Rough figures, taken from calculations and perturbed at random.

Turning to a substitutional phosphorus impurity at the amorphous-Co0.50Si0.50-on-Si contact (sample 1, atomic plane 1, Si site 1, first shell of 3 Co and 2 Si), the approximate HSE06 + SOC energy change on segregation from the bulk amounts to -1.25 eV.
If you need the energy change on segregation from the bulk for a substitutional arsenic impurity at the amorphous-Ti0.50Si0.50-on-Si contact (sample 14, atomic plane 1, Si site 3, first shell of 4 Ti and 2 Si), approximate r²SCAN (VASP, unrelaxed) gives about -0.80 eV.
If you need the energy change on segregation from the bulk for the amorphous Ti0.50(Si,Ge)0.50 contact to Si0.5Ge0.5 with Ge replaced by S at film site 1 (neighbouring atoms 1 Ti, 3 Ge and 1 Si, sample 1), approximate r²SCAN (VASP, relaxed) gives -1.60 eV.
In the case of In_Si at the a-Ti0.33Si0.67/Si contact (plane 2, site 2, 4 Si neighbours, sample 4), the energy change on segregation from the bulk from approximate r²SCAN (VASP, unrelaxed, k points: 2, spin orbit: False) is -0.33 eV.
With approximate r²SCAN (VASP, relaxed, k points: 4), the energy change on segregation from the bulk for C for Si in plane 4 (site 1, with 2 Ge and 2 Si as neighbours) at a contact of amorphous Ti0.62(Si,Ge)0.38 on Si0.5Ge0.5, sample 1 is about 0.20 eV.
Approximate HSE06 + SOC | S_Si at the a-Ti0.33Si0.67/Si contact (plane 1, site 1, 4 Si neighbours, sample 2) | energy change on segregation from the bulk | -1.90 eV
